Estimates for ideal, clean interfaces

{"compound": "hexagonal Sc₅Si₃(0001) on trigonal HfSe₂(0001)", "method": "ML-predicted r2SCAN+rVV10", "remark": "this method failed a lab check: work of separation", "ideal work of separation (W_sep) [J m⁻²]": 1.53}
{"compound": "cubic CaSe(100) on orthorhombic perovskite BaTiO₃(100)", "method": "ML-predicted r2SCAN+rVV10", "ideal work of separation (W_sep) [J m⁻²]": 1.57}
{"compound": "MoB(110)/Rh(111) interface", "method": "ML-predicted r2SCAN+rVV10", "remark": "this method has passed no lab check, and failed one on pairs that react", "separation work [J m⁻²]": 4.65}
{"compound": "hexagonal Ta₅N₆(0001) on orthorhombic Ti₆Ge₅(110)", "method": "ML-predicted r2SCAN+rVV10", "ideal work of separation (W_sep) [J m⁻²]": 2.66}
{"compound": "P21/m TiS3(001) on P-421m BaS3(001)", "method": "ML-predicted r2SCAN+rVV10", "ideal work of separation (W_sep) [J m⁻²]": 0.19}
{"compound": "Pm-3m Ti3AlC(100) on P42/mnm ZnF2(100)", "method": "ML-predicted r2SCAN+rVV10", "remark": "this method failed a lab check: work of separation", "ideal work of separation (W_sep) [J m⁻²]": 1.74}
{"compound": "trigonal Sb₂Te(0001) on hexagonal TaSi₂(0001)", "method": "ML-predicted r2SCAN+rVV10", "ideal work of separation (W_sep) [J m⁻²]": 1.12}
{"compound": "zinc-blende BN(110) on B3 BeTe(110)", "method": "ML-predicted r2SCAN+rVV10", "ideal work of separation (W_sep) [J m⁻²]": 0.24}